Please note that all values here are machine-learned estimates of the indicated method's results, not actual calculations or measurements. Some random noise has been added.

Note that the surrogate r2SCAN dopant segregation energy (best interface site relative to the semiconductor interior, negative if the interface is preferred) for an extra W atom between lattice sites at the interface of Si(001) with an overlayer of ZrNi3 (remark: an idealized interface) is about -2.23 eV.
Checked the surrogate r2SCAN segregation energy (dopant energy at the best interface site minus that inside the semiconductor) for an interface between TaB2 and Si(001) containing the Be-on-Si substitution (remark: an idealized interface) and got about -1.0 eV.
The table lists the surrogate r2SCAN interfacial dopant segregation energy for W at an interstitial site at the Si(110) face beneath a layer of Hf5Ge3 (Mn5Si3 type) (remark: an idealized interface) as -4.18 eV.
This section concerns an interstitial Pt atom at the interface that Ge(001) forms with amorphous HfO2 (remark: an idealized interface; a learned potential made the glass), whose energy of segregation (dopant at the optimal interface site minus dopant in the semiconductor) in surrogate r2SCAN is -1.1 eV.
The surrogate r2SCAN value of the interfacial segregation energy (energy at the preferred interface site, taking the semiconductor interior as zero) for Nb at an interstitial site at the interface between TaGe2 (CrSi2 type) and Si(001) (remark: an idealized interface) is -2.4 eV.
With the surrogate r2SCAN functional, the segregation energy per atom (most stable interface position minus a position inside the semiconductor) for Sn substituting for Ge at an interface site in the Ir2Si/Ge(111) stack (remark: an idealized interface) works out to -0.2 eV.
